ML-DFT-r2SCAN gives amorphous SiO2/HfO2 with an oxide layer of 50% Tb and 50% V (remark: a learned potential made the glass; this method failed a lab check; the HfO2 is largely crystalline) a threshold shift of -0.234 V.
ML-DFT-r2SCAN predicts that a-SiO₂/a-HfO₂ (oxide layer: 75% Yb + 25% Ge) (remark: a learned potential made the glass; this method failed a lab check; the HfO2 is largely crystalline) has a threshold shift of -0.212 V.